Sr3Au2Al2O5 (I213), (111) surface, from the bulk band edges
functional: ML-hybrid DFT (HSE06)
electron affinity: 1.87 eV

Be$_4$TeO$_7$ (F$\bar{4}$3m, cubic), (110) facet, from the bulk band edges
functional: ML-hybrid DFT (HSE06)
electron affinity: 5.72 eV